Surrogate-model predictions

With surrogate HSE06, we obtain for a nearest-neighbor pair of a N_i interstitial and a Mn atom occupying a C site in 4H-SiC (remark: shallow levels aren't counted) a -1/-2 transition level relative to the CBM (downward) of 0.33 eV.
With surrogate HSE06, we obtain for a Ca atom occupying a Ce site next to Cd at a Ce site in ceria (CeO2) (Fm-3m) (remark: shallow levels aren't counted) a transition level above valence band (+1/0) of 0.58 eV.
With surrogate HSE06, we obtain for Al replacing an In atom next to a Cu interstitial in ZB InP a binding energy with the Fermi level at the valence band's top of 0.06 eV.
With ML-r2SCAN, we obtain for Cd_i with charge +2 in Al2O3 (corundum) a migration barrier of 2.2 eV.
Calculations on the As_S-V_S pair in charge state -1 in ZnS (F-43m) (zinc-blende) with surrogate HSE06 yield a migration barrier of 2.63 eV.
Calculations on Li on Hf's site next to interstitial O in monoclinic HfO2 with ML-predicted HSE06 (remark: shallow levels aren't counted) yield a location of ε(-3/-5) above the valence band edge of 3.23 eV.
With surrogate HSE06, we obtain for the V_O defect with one Mo atom in place of a host In atom as its nearest neighbour in bixbyite In2O3 a binding energy at E_F = mid-gap of -1.59 eV.
With ML-HSE06, we obtain for hafnium in place of one gallium atom paired with substitutional selenium on the arsenic sublattice in zinc-blende GaAs (F-43m) (remark: shallow levels aren't counted) a ε(+2/0) referenced to the valence band edge of 1.11 eV.